Estimates, from a fitted model

For each compound: ML-estimated elastic constant C44 [GPa]; ML-estimated hardness H [GPa]; ML-estimated highest phonon frequency [cm⁻¹]; ML-estimated bulk modulus [GPa]; ML-estimated Young's modulus [GPa]
cesium lithium bismuth iodide (Cs2LiBiI6) = 7.3 0.65 190 12.6 18
Cu0.86Au0.14 = 68 3.31 240 148 130
zinc copper selenide (Zn2CuSe) = 32.8 1.77 240 64 74
AlCrRu2 = 137 7.2 310 240 300
Sn0.24Al0.56Co6.32W0.88 intermetallic = 133 5.5 320 208 240
calcium nickel tantalum oxide (Ca3NiTa2O9) = 91 9.0 830 161 210
rubidium silver bismuth chloride = 7.9 0.77 280 26.8 23
Mn0.16Fe0.84 intermetallic (Fm-3m, #225) = 125 3.04 310 139 200
Pt0.16Rh0.84 = 148 0.99 240 266 320
ErPt intermetallic = 53 3.52 150 123 110
ytterbium hafnium oxide (Yb2Hf2O7) = 98 14.4 750 187 250
MoTiCr intermetallic = 61 6.3 370 199 190
SiV2O7 (P6_3, #173) = 32.6 7.1 1100 46.5 90
ReSO4 = 25.6 6.0 1100 44.0 73
VBi = 43.1 2.13 210 64 90
Mo0.98Re0.02 intermetallic = 111 2.47 270 266 330